Estimates from a network trained on simulations for materials that may not exist (not first-principles results):

We ran ML-r2SCAN on the neutral point defect V_{Ca} in calcium tin nitride CaSnN2 in Pna21, no. 33 (Ca-rich growth conditions) and found that its formation energy E_f is 6.79 eV.

When the neutral point defect V_{Rh} in strontium rhodium antimonide SrRhSb in Pnma, no. 62 (Rh-rich growth conditions) is calculated with ML-r2SCAN, the formation energy E_f is 0.68 eV.